A fitted model's guesses for known or invented materials

a tetragonal Ba₃Ra₂Ca₅Cl₂₀(103) slab (I4₁/a) was studied in ML-DFT-r2SCAN, where its surface energy γ equals 0.34 J m-2.
Pnma SrGd₂O₄(001)/Pnma Sb₂Se₃(100), coincidence cell 2 was studied in ML-r2SCAN+rVV10 with HSE06 band edges (remark: 4f levels left out), where its valence band offset of SrGd₂O₄ with respect to Sb₂Se₃ equals -1.47 eV.
Within ML-r2SCAN+rVV10, hafnium-arsenic-antimony-selenium glass (16 at.% Hf, 12 at.% As, 7 at.% Sb and 65 at.% Se) (remark: a learned potential made the glass) is found to have a tensile modulus of 25.2 GPa.
Within ML-HSE06 with spin-orbit coupling where it matters, averaged at 300 K, over all directions, CuCd2AlTe4 (I-42m) is found to have an average hole effective mass (HSE06) of 0.56 m₀.
Within ML-DFT-r2SCAN, Mg4SiGe3Sb2P6 (P2) is found to have a hole effective mass m_p* of 0.53 m₀.
triclinic NaMo₂(Tl₂O₇)₂ (P1) was studied in ML-r2SCAN+U, where its formation enthalpy equals -1.30 eV per atom.
Mg on Cu's site in CuInO2 (R-3m) was studied in ML-r2SCAN with HSE06 band edges (remark: further charges may be stable), where its trap level E_t − E_v (+1/0) equals 1.62 eV.
Within ML-r2SCAN+D4, monoclinic Li₂YAsS₄ (P2₁) is found to have a predicted energy band gap of 1.50 eV.
Within ML-DFT-r2SCAN, triclinic Na₄HfO₄ (P-1) is found to have a K_0 of 56 GPa.
KTaₓNb₁₋ₓO₃ (x = 0.5)/PbHfO₃ on a (001) Ba₀.₅Pb₀.₅Hf₀.₅Ti₀.₅O₃ substrate was studied in an ML model of a dielectric-dependent hybrid + spin-orbit coupling (remark: this method failed a lab check), where its conduction band offset of PbHfO₃ with respect to KTa₀.₅Nb₀.₅O₃ equals 0.85 eV.
tetragonal C₁₀H₁₄O₄ (P4₂/mnm) was studied in ML-r2SCAN+rVV10, where its electron effective mass equals 4.4 m₀.
Within ML-r2SCAN+rVV10 with HSE06 band edges, the point defect Be(S) in orthorhombic MgBe₄S₅ (Pmn2₁) (at the defect's most favorable μ limit) (remark: further charges may be stable) is found to have an energy of defect formation with the Fermi level at the gap centre of 3.16 eV.